Compound	Symmetry	Case	Functional	Remark	Result
Sm2CaO4	P2_1/m	Ca_i center, in the growth limit that most favours this defect	ML-r2SCAN with HSE06 band edges	further charges may be stable	midgap formation energy -0.59 eV
Ga7BN8	Cm	Pt_Ga center	an ML model of the study of a defect (r2SCAN, against HSE06's band edges)	further charges may be stable	formation energy of the defect with the Fermi level at mid-gap, under growth conditions that favour it 6.03 eV
Fm-3m Pt(100) on I4/mcm Ir3Si(001), fit 2	-	-	ML-r2SCAN+rVV10	this method failed a lab check	ideal work of separation 5.48 J/m2
ZrCs2B4S9	C2	-	ML-HSE	-	predicted energy gap 2.91 eV
In2AlP3	I-4m2	(116) surface, from the bulk band edges	ML-HSE	-	ionization energy 5.71 eV
Ni2AlO4	Fd-3m	-	ML-r2SCAN+U	-	bulk modulus B 207 GPa
Ga3O7P	R3m	Si_Ga center	ML-HSE	further charges may be stable	(+1/0) level relative to the valence band maximum 5.51 eV
Ti2Pd3/Ga2AsP(110)	-	-	ML-r²SCAN	-	interfacial energy 0.39 J/m2
Zn2Si3O8	C2/m	-	ML-r²SCAN	-	ε(0) 10.3
FeMo2Nb3(0 4 1) slab	Cmmm	-	ML-r²SCAN	-	NH3 adsorption energy (r2SCAN) -1.08 eV
Nb2AlN3	R-3m	-	ML-r²SCAN	-	resistivity ρ at 300 K 37.6 uOhm cm
AlAs0.1875Sb0.8125/In0.25Ga0.75As0.6875Sb0.3125 interface (substrate: AlAs0.1875Sb0.8125(001))	-	-	ML-HSE06 + SOC	this method failed a lab check	Ev(first layer) - Ev(second layer) -0.31 eV